To the reader: each result here is what a machine-learned model estimates the named functional would give, not a calculation or measurement. Some random noise has been added.

For boron substituting for Ge at the boundary between Ge (100) and a film of Sb (remark: an idealized interface), estimated DFT (r2SCAN) gives the bulk-to-interface segregation energy as -0.58 eV.
In the case of substitutional cadmium adjacent to substitutional magnesium (Cd_{Si}–Mg_{Si}) in Si (silicon), the E_b for neutral pair from neutral constituents (positive if bound) from estimated hybrid DFT (HSE06) is 1.3 eV.
Question: For a single arsenic atom replacing Ge at the interface of Ge (111) with an overlayer of Y<sub>5</sub>Ge<sub>3</sub> (remark: an idealized interface), what is the segregation energy (best interface site versus semiconductor bulk, negative values favour pile-up) in estimated DFT (r2SCAN)? Answer: about -2.1 eV.
The estimated hybrid DFT (HSE06) functional places the complex binding energy for neutral defects (energy cost of separating the pair) for a Ta–Fe defect pair (Ta_Ge–Fe_i) in zinc-blende GeSi (an ordered alloy) at about 1.1 eV.
The short answer is that the estimated DFT (r2SCAN) work of separation (relaxed, with the impurity staying on whichever surface gives the lower energy) for the Cu (001)-on-W<sub>5</sub>Si<sub>3</sub> (101) interface carrying nitrogen at 11.6 atoms per nm² (remark: not checked against measurements) is 1.6 J m⁻².
Our estimated hybrid DFT (HSE06) estimate of the binding energy (positive if they attract) (between neutral defects) for a defect pair of a vanadium dopant on a Ge site and C in an interstitial position in zinc-blende SiGe (F-43m, No. 216, chemically ordered alloy) is 3.10 eV.
